Estimates, from a fitted model

Columns: ML-estimated band gap [electron-volts]; ML-estimated Young's modulus [GPa]
Ho4Ta0.3Nb1.7O9, 1.37, 193
CsPb0.73Sn0.27I3, 1.44, 18.5
Pb0.96Zr0.04O1.968, 1.72, 126
orthorhombic LiBaPSe4 (No. 62), 2.59, 32.1
SrMg5O6, 6.56, 233
N2SeTe2F2, 2.24, 24.0
Rb2AgPSe4, 2.03, 20.7
K2MoS0.08O3.92, 4.10, 30.1
BiCo0.78Sc0.22O3, 1.80, 110
Zr0.5Hf0.5Se2, 1.05, 56
Ga1.5Cu0.3Se2.7, 1.79, 61
PbSe0.32S0.68, 0.33, 72
AgBiSe0.3S0.7O, 1.23, 74
AgZnAs, 0.43, 77
Ga1.73Cu0.27Se2.5, 1.90, 62
LiNb0.31Ta0.69O3, 4.09, 190
Sc2SnO3F2, 3.63, 117
monoclinic Cs2.76K0.24Nb2AsSe11 (No. 9), 1.41, 23.0
Cs3KScI7, 3.27, 15.1
SnP2O0.8S5.2, 2.44, 30.8
Ca2SnC2, 1.02, 81
Sn2SbO5, 2.94, 115
tetragonal Ce0.97Tb0.03SF (No. 129), 2.05, 118
monoclinic Ba2AlSe5B (No. 4), 2.75, 40.1
Ti0.98Bi0.02O2, 3.17, 253
LiIn0.9Cr0.1Te2, 1.45, 28.4
Cd4InAgS5.4Se0.6, 1.91, 48.4
AlV6S8, 0.08, 127
P63mc Be0.9Mg0.1O, 9.59, 316
P2.3Sb0.7N5, 3.24, 186
orthorhombic ZnLiAsS3 (No. 55), 2.42, 49.2
Ca5VAg3Cl6O30, 3.15, 40.8